Predictions of a model fitted to DFT for materials that may not exist (not calculations):

ML-r2SCAN with HSE06 band edges run on Co2Ge3Te3 (R-3), O on Te's site, in the growth that favours it most (remark: further charges may be stable) finished: formation energy with the Fermi level at midgap = 2.5 eV
ML-r2SCAN meta-GGA run on amorphous SiO2/HfO2 stack with an oxide layer whose cations are 75% lithium and 25% beryllium (remark: a learned potential made the glass; this method failed a lab check; the HfO2 is largely crystalline) finished: shift in threshold voltage = -0.68 V
ML-r2SCAN+rVV10 run on amorphous antimony-selenium-sulfur (7 at.% Sb, 82 at.% Se and 11 at.% S) (remark: a learned potential made the glass) finished: mass density = 4.2 g/cm3
ML-r2SCAN with HSE06 band edges run on Al2CS (P-4m2), Mg on Al's site (remark: further charges may be stable) finished: acceptor level (0/−1) above Ev = 0.9 eV
ML-GGA-PBEsol run on Fe2Pd5Pt4(001) surface (P2/m) finished: work function φ = 5.2 eV
ML-r2SCAN meta-GGA run on Mn2W2Fe3 (C2/m) finished: plasma frequency ωp = 2.9 eV
ML-r2SCAN meta-GGA run on PdTe2O7 (P21) finished: average electron effective mass = 1.2 m₀
ML-HSE06 hybrid DFT run on La6CdNi2O12 (C2) finished: predicted energy band gap = 3.2 eV
ML-r2SCAN+rVV10 run on K2SiGaSn4(011) surface (P212121) finished: surface energy per unit area = 0.6 J/m^2
ML-r2SCAN meta-GGA run on beryllium in tantalum at 800 K finished: Gibbs energy of GB segregation = -1.8 eV
ML-r2SCAN meta-GGA run on ScRh2Cd(211) surface (Fm-3m) finished: work function φ = 3.9 eV
ML-r2SCAN meta-GGA run on C21H48N3NaZn (P1), at 300 K finished: κL (isotopically pure) = 1.0 W/(m·K)
ML-HSE06 hybrid DFT run on CsBa2SiO4F (I4/mcm), silicon vacancy (remark: further charges may be stable) finished: acceptor level (0/−1) above Ev = 2.4 eV
ML-r2SCAN+rVV10 run on C10H8N2S2 (P-1) finished: average electron effective mass = 4 m₀
ML-r2SCAN+rVV10 run on amorphous antimony-tellurium-selenium (4 at.% Sb, 53 at.% Te and 43 at.% Se) (remark: a learned potential made the glass) finished: Young modulus = 17 GPa
ML-r2SCAN+rVV10 with HSE06 band edges run on Pm-3m ThTe(110) on F-43m AlAs(110) (remark: this method failed a lab check) finished: n-type SBH = 0.7 eV
ML-r2SCAN and r2SCAN+rVV10 run on RbYS2 (R-3m) finished: optical permittivity ε_opt = 4.4
ML-r2SCAN meta-GGA run on CaTi2N2(201) surface (C2/m) finished: work function φ = 2.9 eV
ML-r2SCAN meta-GGA run on LiCu3TiSe4 (P-43m), (210) surface, from the bulk band edges finished: ionization potential = 4.8 eV
ML-r2SCAN meta-GGA run on Ca2MgGa4Sn4Au2 (I4/mmm) finished: shear modulus of elasticity = 16 GPa
ML-r2SCAN meta-GGA run on La2PdTa4Si3 (P-4m2) finished: predicted energy band gap = 0.0 eV
ML-r2SCAN meta-GGA run on K3AsO4 (Pmn21) finished: low-frequency dielectric constant = 6.2
ML-r2SCAN+rVV10 run on a-Al-Ca-Ge-Si-O (cation ratio Al:Ca:Ge:Si = 57:16:16:11) (remark: a learned potential made the glass) finished: formation energy per atom (E_form) = -3.0 eV atom⁻¹
ML-r2SCAN+rVV10 run on film of Cu3Au(111) on orthorhombic perovskite-type NaTaO3(010) (remark: this method failed a lab check) finished: ideal work of separation (W_sep) = 0.6 J/m^2
ML-HSE06 hybrid DFT run on Si3Ge4 (P63/mmc) finished: optical permittivity ε_opt = 13
ML-r2SCAN meta-GGA run on Zr6FeIn2 (P-62m) finished: plasma frequency ωp = 2.9 eV
ML-r2SCAN meta-GGA run on Ti2PdPtGa4 (Amm2) finished: plasma frequency ωp = 2.8 eV
ML-r2SCAN meta-GGA run on ZnS(10-10) surface (P63mc) finished: ionization potential = 6.1 eV
ML-r2SCAN with HSE06 band edges run on CdGaON (Pca21), iron on the gallium site (remark: further charges may be stable) finished: donor level (+1/0) above Ev = 0.8 eV
ML-HSE06 hybrid DFT run on ordered CsSe0.5S0.5 (P31m), cesium-on-sulfur antisite defect (remark: further charges may be stable) finished: acceptor level (0/−1) above Ev = 1.7 eV
ML-r2SCAN+rVV10 with HSE06 band edges run on film of Fe(110) on Sr-ended orthorhombic perovskite-type SrZrO3(101) finished: n-type SBH = 1.3 eV
ML-r2SCAN+rVV10 run on Ba10Ca5In2Te4Se13 (Immm), temperature: 300 finished: κL (avg., isotopically pure, 300 K, r2SCAN-BTE) = 1.7 W/(m·K)